These calculated values have been blurred a little, so none is exact

We ran approximate DFT (r2SCAN) on diffusion of interstitial P in wurtzite beryllia (P63mc, no. 186) (-1 charge state) and found that its ΔEm for 3D migration is 1.71 eV.
We ran approximate DFT (r2SCAN) on the N–vacancy pair moving on the Se sublattice in zincblende zinc(II) selenide (F-43m, no. 216) (+1 charge state) and found that its ΔEm for 3D migration is 2.79 eV.
When diffusion of interstitial Au in bulk 2H-tungsten diselenide (P63/mmc, no. 194) (+1 charge state) is calculated with approximate DFT (r2SCAN) (remark: r2SCAN's barrier changed by -0.12 eV from the smaller supercell to the larger, so it may not be converged in the cell's size), the migration energy in the (0 0 1) plane is 0.58 eV.
When diffusion of interstitial Zn in bixbyite scandium(III) oxide (Ia-3, no. 206) (+2 charge state) is calculated with approximate DFT (r2SCAN), the ΔEm for 3D migration is 0.36 eV.
When the B–vacancy pair moving on the C sublattice in rocksalt titanium monocarbide (Fm-3m, no. 225) is calculated with approximate DFT (r2SCAN), the ΔEm for 3D migration is 2.07 eV.
When Ta migration by the interstitial mechanism in Ga2O3 (C2/m) (β-phase, charge +3) is calculated with approximate hybrid DFT (HSE06) (remark: In r2SCAN a form with the displaced host atom further from the guest, or the host further rearranged, lies up to 0.5 eV below the lowest compact form), the ΔEm ([0 0 1] direction) is 1.76 eV.
We ran approximate hybrid DFT (HSE06) on Hf migration by the interstitial mechanism in GeO2 (P42/mnm) (rutile, charge +4) (remark: In r2SCAN a form with the displaced host atom further from the guest, or the host further rearranged, lies up to 0.7 eV below the lowest compact form) and found that its ΔEm ([0 0 1] direction) is 1.52 eV.
When diffusion of interstitial Ru in rutile titania (P42/mnm, no. 136) (+4 charge state, unpaired electrons: 2) is calculated with approximate DFT (r2SCAN) (remark: r2SCAN's barrier changed by -0.53 eV from the smaller supercell to the larger, so it may not be converged in the cell's size), the migration energy in the (0 0 1) plane is 2.03 eV.
We ran approximate DFT (r2SCAN) on diffusion of interstitial Au in monoclinic zirconium oxide (P21/c, no. 14) (-1 charge state) (remark: The r2SCAN search in 96 sites also met a path whose top is at only about 1.3 eV) and found that its migration energy in the (1 0 0) plane is 2 eV.
When diffusion of interstitial He in hexagonal lanthanum(III) oxide (P-3m1, no. 164) (neutral) is calculated with approximate hybrid DFT (HSE06) (remark: The lowest form's or the saddle's largest moves, in the smaller cell and then in HSE06, add up to over 0.8 Å, so HSE06's value is less sure), the migration energy in the (0 0 1) plane is 0.6 eV.
When diffusion of interstitial Cu in fluorite-type calcium fluoride (Fm-3m, no. 225) (+1 charge state) is calculated with approximate DFT (r2SCAN), the ΔEm for 3D migration is 1.8 eV.
We ran approximate DFT (r2SCAN) on C migration by the vacancy mechanism in HfO2 (P21/c) (monoclinic, on O's site, paired with a vacancy of O, charge 0) and found that its ΔEm ([0 1 0] direction) is 2.42 eV.